Cd(0001) bonded to rock salt-type KCl(110)
functional: ML-r2SCAN+rVV10
remark: this method failed a lab check
W_sep: 0.30 J/m2

Ag(001) bonded to B-terminated aluminium diboride-type ScB2(11−21)
functional: ML-r2SCAN+rVV10
remark: this method failed a lab check
W_sep: 2.47 J/m2

Pd(111) bonded to β-NaFeO2-type LiGaO2(010)
functional: ML-r2SCAN+rVV10
remark: this method failed a lab check
W_sep: 1.43 J/m2

Ir(001) bonded to ruthenium diboride-type RuB2(110)
functional: ML-r2SCAN+rVV10
remark: this method failed a lab check
W_sep: 5.11 J/m2

K(110) bonded to rhombohedral perovskite-type LaAlO3(10−14)
functional: ML-r2SCAN+rVV10
remark: this method failed a lab check
W_sep: 0.47 J/m2

Mg(0001) bonded to orthorhombic perovskite-type LaScO3(010)
functional: ML-r2SCAN+rVV10
remark: this method failed a lab check
W_sep: 1.41 J/m2

Pb(111) bonded to C(001) (diamond type)
functional: ML-r2SCAN+rVV10
remark: this method failed a lab check
W_sep: 1.68 J/m2

Ru(0001) bonded to C49-type ZrSi2(111)
functional: ML-r2SCAN+rVV10
remark: this method failed a lab check
W_sep: 4.22 J/m2

Cr(110) bonded to ilmenite-type MgTiO3(10−14)
functional: ML-r2SCAN+rVV10
remark: this method failed a lab check
W_sep: 1.81 J/m2

Pd(111) bonded to rock salt-type ZrN(110)
functional: ML-r2SCAN+rVV10
remark: this method failed a lab check
W_sep: 3.86 J/m2

Os(0001) bonded to wolframite-type ZnWO4(010)
functional: ML-r2SCAN+rVV10
remark: this method failed a lab check
W_sep: 1.24 J/m2

Al3Sc(111) bonded to rhombohedral perovskite-type LaAlO3(10−14)
functional: ML-r2SCAN+rVV10
remark: this method failed a lab check
W_sep: 1.27 J/m2

Rh(001) on TiSi(001) (FeB structure)
functional: ML-r2SCAN+rVV10
remark: this method failed a lab check
W_sep: 5.11 J/m2

Pd(111) bonded to FeSi-type RhSi(001)
functional: ML-r2SCAN+rVV10
remark: this method failed a lab check
W_sep: 3.78 J/m2

Sc(0001) bonded to TiO2-terminated cubic perovskite-type BaTiO3(001)
functional: ML-r2SCAN+rVV10
remark: this method failed a lab check
W_sep: 3.49 J/m2

Pd(111) on Nb2O5(111) (B-type pentoxide structure)
functional: ML-r2SCAN+rVV10
remark: this method failed a lab check
W_sep: 1.06 J/m2

Rh(001) bonded to SiC(110) (zinc blende type)
functional: ML-r2SCAN+rVV10
remark: this method failed a lab check
W_sep: 4.30 J/m2

Ru(0001) bonded to Ga2O3(010) (β-gallia type)
functional: ML-r2SCAN+rVV10
remark: this method failed a lab check
W_sep: 2.42 J/m2

Ir(001) on Ca-ended CaTiO3(010) (orthorhombic perovskite structure)
functional: ML-r2SCAN+rVV10
remark: this method failed a lab check
W_sep: 1.40 J/m2

Ni(001) bonded to CrB-type NbB(010)
functional: ML-r2SCAN+rVV10
remark: this method failed a lab check
W_sep: 4.85 J/m2

Au(001) bonded to rutile-type MgF2(101)
functional: ML-r2SCAN+rVV10
remark: this method failed a lab check
W_sep: 0.45 J/m2

Ni(001) bonded to rock salt-type HfN(110)
functional: ML-r2SCAN+rVV10
remark: this method failed a lab check
W_sep: 4.00 J/m2

Tl(0001) on CaTiO3(001) (orthorhombic perovskite structure)
functional: ML-r2SCAN+rVV10
remark: this method failed a lab check
W_sep: 0.52 J/m2